Estimates, from a fitted model

Columns: ML-estimated elastic constant C12 [GPa]; ML-estimated Debye temperature [K]; ML-estimated T_m [K]
K$_2$AgBiCl$_6$ = 21 169 711
FeTiV = 120 435 1635
Ge$_{0.91}$Sn$_{0.09}$ = 42 335 878
Ni$_{3.03}$Cu$_{0.01}$Al$_{0.88}$V$_{0.08}$ = 150 473 1521
Sn2Se = 19 189 770
Co$_{0.85}$Mg$_{0.15}$ = 120 421 1515
Pb3SrNb2O9 = 50 300 1437
Hf0.27Al0.73 = 76 467 1837
GdIr = 100 206 2007
Br$_6$Mn$_6$Tb = 20 192 1090
NiSF6 = 9 284 539
Ta$_{0.076}$Al$_{0.88}$Ni$_{3.04}$N$_{0.004}$ (Pm$\bar{3}$m, #221) = 150 462 1543
TiNb$_2$ = 110 246 1958
RbGaSe$_2$ (I4/mcm, #140) = 14 178 1057
Ca$_{0.75}$Pr$_{0.0053}$F$_{2.25}$ = 34 368 906
Re0.7Ir0.3 (P63/mmc) = 260 431 2979
MoNbIr = 180 354 2262
F$_2$ = 3.6 157 78.0
Ga$_{0.92}$Al$_{0.08}$S = 34 256 1236
PmCd$_{0.7}$Mg$_{0.3}$ = 42 200 1197
TiSn2 = 30 309 1323
Mg$_{0.08}$Al$_2$Zn$_{0.74}$In$_{0.0072}$Fe$_{0.1728}$O$_4$ = 170 745 2016
Ti$_{0.1}$Cu$_{0.9}$ = 80 328 1252
LaCu = 39 170 972
Ru$_{0.9}$Mn$_{0.1}$Se$_{1.92}$ = 61 368 1562
LaCuP3 = 49 361 1432
Mo$_3$Sb$_{4.7}$Te$_{2.3}$ = 70 279 1464
SiSnO4 = 65 571 1794
La$_6$MgO$_{10}$ = 100 399 2282
Na$_{0.75}$Ag$_{0.25}$F = 36 366 958
Cd$_2$Sn = 37 176 522
La$_2$TlZnF$_9$ = 51 282 1131